melt-quenched amorphous P29.4Zr1.5O53.8N15.2 | ML-r²SCAN with HSE06's shift (remark: a learned potential made the glass; this method failed a lab check) | estimated Tauc gap 5.10 eV
melt-quenched amorphous Sr-Zr-O (cation ratio Sr:Zr = 67:33) | ML-r²SCAN with HSE06's shift (remark: a learned potential made the glass; this method failed a lab check) | estimated Tauc gap 4.81 eV
melt-quenched amorphous Ge-doped Al2O3 (21 cation % Ge) | ML-r²SCAN with HSE06's shift (remark: a learned potential made the glass; this method failed a lab check) | estimated Tauc gap 4.80 eV
melt-quenched amorphous Y13.4Si12.2Al11.8B2O51.5N9.1 | ML-r²SCAN with HSE06's shift (remark: a learned potential made the glass; this method failed a lab check) | estimated Tauc gap 5.15 eV
amorphous Bi88Nb12 oxide | ML-r²SCAN with HSE06's shift (remark: a learned potential made the glass; this method failed a lab check) | estimated Tauc gap 3.14 eV
melt-quenched amorphous Ta-Te-Ti-Bi-O (cation ratio Ta:Te:Ti:Bi = 34:30:24:12) | ML-r²SCAN with HSE06's shift (remark: a learned potential made the glass; this method failed a lab check) | estimated Tauc gap 3.90 eV
melt-quenched amorphous tantalum-phosphorus-selenium-sulfur (27 at.% Ta, 5 at.% P, 60 at.% Se and 8 at.% S) | ML-r²SCAN with HSE06's shift (remark: a learned potential made the glass; this method failed a lab check) | estimated Tauc gap 1.84 eV
amorphous Ge26As15Sb7Te52 | ML-r²SCAN with HSE06's shift (remark: a learned potential made the glass; this method failed a lab check) | estimated Tauc gap 0.57 eV
amorphous La45Hf32Al16Zr7 oxide | ML-r²SCAN with HSE06's shift (remark: a learned potential made the glass; this method failed a lab check) | estimated Tauc gap 5.46 eV
melt-quenched amorphous Si32.2Sr4.4O52.6N10.8 | ML-r²SCAN with HSE06's shift (remark: a learned potential made the glass; this method failed a lab check) | estimated Tauc gap 5.80 eV
amorphous Si57Al21B22 oxynitride with 52% N | ML-r²SCAN with HSE06's shift (remark: a learned potential made the glass; this method failed a lab check) | estimated Tauc gap 5.07 eV
amorphous Sb27Se37S36 | ML-r²SCAN with HSE06's shift (remark: a learned potential made the glass; this method failed a lab check) | estimated Tauc gap 1.38 eV
melt-quenched amorphous Ti-Si-Sr-O (cation ratio Ti:Si:Sr = 74:18:8) | ML-r²SCAN with HSE06's shift (remark: a learned potential made the glass; this method failed a lab check) | estimated Tauc gap 4.18 eV
amorphous As55Ge26Te19 | ML-r²SCAN with HSE06's shift (remark: a learned potential made the glass; this method failed a lab check) | estimated Tauc gap 0.56 eV
melt-quenched amorphous Ti-Ta-Ba-O (cation ratio Ti:Ta:Ba = 66:21:13) | ML-r²SCAN with HSE06's shift (remark: a learned potential made the glass; this method failed a lab check) | estimated Tauc gap 4.20 eV
amorphous Ta79Ni15B6 oxide | ML-r²SCAN with HSE06's shift (remark: a learned potential made the glass; this method failed a lab check) | estimated Tauc gap 4.61 eV
melt-quenched amorphous antimony-tellurium-selenium (17 at.% Sb, 72 at.% Te and 11 at.% Se) | ML-r²SCAN with HSE06's shift (remark: a learned potential made the glass; this method failed a lab check) | estimated Tauc gap 0.54 eV
melt-quenched amorphous Ta-Si-Al-O (cation ratio Ta:Si:Al = 57:40:3) | ML-r²SCAN with HSE06's shift (remark: a learned potential made the glass; this method failed a lab check) | estimated Tauc gap 4.99 eV
melt-quenched amorphous arsenic-antimony-tellurium (6 at.% As, 4 at.% Sb and 90 at.% Te) | ML-r²SCAN with HSE06's shift (remark: a learned potential made the glass; this method failed a lab check) | estimated Tauc gap 0.48 eV
amorphous Te48Ge15Se37 | ML-r²SCAN with HSE06's shift (remark: a learned potential made the glass; this method failed a lab check) | estimated Tauc gap 0.89 eV
amorphous Bi69Ga19Zr12 oxide | ML-r²SCAN with HSE06's shift (remark: a learned potential made the glass; this method failed a lab check) | estimated Tauc gap 3.23 eV
amorphous Nb77Hf23 oxide | ML-r²SCAN with HSE06's shift (remark: a learned potential made the glass; this method failed a lab check) | estimated Tauc gap 4.22 eV
amorphous Ge12Te55S33 | ML-r²SCAN with HSE06's shift (remark: a learned potential made the glass; this method failed a lab check) | estimated Tauc gap 0.75 eV
melt-quenched amorphous Zr24.6La16.4O29.5N29.5 | ML-r²SCAN with HSE06's shift (remark: a learned potential made the glass; this method failed a lab check) | estimated Tauc gap 2.97 eV